Surrogate-model predictions

formula & space group & case & method & remark & result \\
\hline
4H-carborundum & #186 & P replacing Si paired with In replacing Si & ML-estimated HSE06 & - & E$_{b}$ (In$_{Si}$ (q = 0) + P$_{Si}$ (q = +1) → (In$_{Si}$-P$_{Si}$) (q = +1), energy cost of separating the pair) 0.16 eV \\
MgO (magnesia) & #225 & interstitial Fe atom paired with C replacing Mg & surrogate HSE06 & - & E$_{b}$ (C$_{Mg}$ (q = 0) + Fe$_{i}$ (q = 0) → (C$_{Mg}$-Fe$_{i}$) (q = 0), energy cost of separating the pair) 2.77 eV \\
β-Ga2O3 & C2/m & Sn on Ga's site next to Te on O's site & estimated HSE06 & shallow levels aren't counted & (3+/+) CTL below the CBM 3.02 eV \\
zinc-blende gallium(III) phosphide & - & Zn replacing Ga paired with In replacing Ga & ML-HSE06 & - & E$_{b}$ (In$_{Ga}$ (q = 0) + Zn$_{Ga}$ (q = -1) → (In$_{Ga}$-Zn$_{Ga}$) (q = -1), energy cost of separating the pair) 0.01 eV \\
cubic zinc(II) selenide & - & interstitial Na atom paired with Sc replacing Zn & ML-HSE06 & - & E$_{b}$ (Sc$_{Zn}$ (q = +1) + Na$_{i}$ (q = +1) → (Sc$_{Zn}$-Na$_{i}$) (q = +2), energy cost of separating the pair) -0.32 eV \\
monoclinic HfO2 & P21/c & Ni on Hf's site next to interstitial Be & ML-HSE06 & shallow levels aren't counted & (2-/3-) CTL above the VBM 5.25 eV \\
tetragonal SrTiO3 & I4/mcm & Sn on Ti's site next to interstitial Fe & ML-predicted HSE06 & - & E$_{b}$ (Sn$_{Ti}$ (q = 0) + Fe$_{i}$ (q = 0) → (Sn$_{Ti}$-Fe$_{i}$) (q = 0), energy cost of separating the pair) -0.06 eV \\
fluorite calcium difluoride & - & Mo replacing Ca paired with Be replacing Ca & ML-predicted HSE06 & shallow levels aren't counted & (+/0) CTL above the VBM 6.05 eV \\
Si2N2O & Cmc21 & N on O's site next to Na on Si's site & ML-HSE06 & - & E$_{b}$ (neutral defects, energy cost of separating the pair) 2.15 eV \\
theta-aluminium oxide & - & Sn replacing Al paired with an O-on-Al antisite defect & estimated HSE06 & - & E$_{b}$ (O$_{Al}$ (q = -2) + Sn$_{Al}$ (q = -1) → (O$_{Al}$-Sn$_{Al}$) (q = -3), energy cost of separating the pair) 1.45 eV \\
α-gallium(III) nitride & - & interstitial F atom paired with Na replacing Ga & ML-HSE06 & - & E$_{b}$ (n-type limit, E$_{F}$ = E$_{c}$, energy cost of separating the pair) -0.28 eV \\
cubic indium(III) phosphide & #216 & Na replacing In paired with Mg replacing In & ML-HSE06 & shallow levels aren't counted & (2-/3-) CTL above the VBM 0.83 eV \\
bixbyite indium sesquioxide & #206 & interstitial Ag diffusion, doubly positive & surrogate r2SCAN & - & migration barrier 0.85 eV \\
2H-aluminium nitride & - & interstitial Mn atom paired with a N-site vacancy & surrogate HSE06 & - & E$_{b}$ (V$_{N}$ (q = +1) + Mn$_{i}$ (q = +2) → (V$_{N}$-Mn$_{i}$) (q = +3), energy cost of separating the pair) 0.01 eV \\
InGaZnO$_{4}$ (indium gallium zinc oxide) & #10 & Na replacing Ga paired with Hf replacing In, compositionally ordered alloy & ML-predicted HSE06 & - & E$_{b}$ (Hf$_{In}$ (q = +1) + Na$_{Ga}$ (q = -2) → (Hf$_{In}$-Na$_{Ga}$) (q = -1), energy cost of separating the pair) 0.78 eV \\
zinc-blende gallium(III) arsenide & #216 & As-vacancy-assisted migration of As-site Si, doubly negative & surrogate r2SCAN & - & migration barrier 2.58 eV \\